Surrogate-model predictions

Formula	Theory	Remark	Result
P-31m Ta2N(11-2-1) on Cmcm HfSi2(001)	surrogate r2SCAN+rVV10	-	separation work 4.06 J m-2
Cd(0001) deposited on InTaO$_4$(010)	surrogate r2SCAN+rVV10	this method failed a lab check: a work of adhesion's change between two substrates	ideal work of separation (W$_{sep}$) 0.75 J m-2
CoSi$_2$(111) (Fm-3m)/Ni$_3$B(001) (Pnma) interface	surrogate r2SCAN+rVV10	-	separation work 4.02 J m-2
CuPd(110) deposited on Mo-terminated SrMoO$_3$(001)	surrogate r2SCAN+rVV10	this method has passed no lab check, and failed one on pairs that react	ideal work of separation (W$_{sep}$) 2 J m-2
Sr$_2$SnS$_4$(100) (Ama2)/LaSeF(0001) (P6$_3$/mmc) interface	surrogate r2SCAN+rVV10	-	separation work 0.96 J m-2
Ce(111) deposited on ScPO$_4$(100)	surrogate r2SCAN+rVV10	this method failed a lab check: a work of adhesion's change between two substrates	ideal work of separation (W$_{sep}$) 1.23 J m-2
NbAs(101) (I4$_1$md)/Ti$_2$AlC(0001) (P6$_3$/mmc) interface	surrogate r2SCAN+rVV10	-	separation work 3.78 J m-2
Be(0001) (P6$_3$/mmc)/RbHoO$_2$(0001) (R-3m) interface	surrogate r2SCAN+rVV10	this method failed a lab check: work of separation	separation work 0.43 J m-2
TiRe(100) (Pm-3m)/VIr$_3$(110) (Pm-3m) interface	surrogate r2SCAN+rVV10	-	separation work 5.65 J m-2
I4/mmm VNi3(001) on P63/mmc NiAs(10-11)	surrogate r2SCAN+rVV10	-	separation work 3.73 J m-2
HoTl(111) (Pm-3m)/Pm(0001) (P6$_3$/mmc) interface	surrogate r2SCAN+rVV10	-	separation work 2 J m-2
Fm-3m ThN(100) on C2/c CaAl4O7(110)	surrogate r2SCAN+rVV10	this method failed a lab check: work of separation	separation work 2.22 J m-2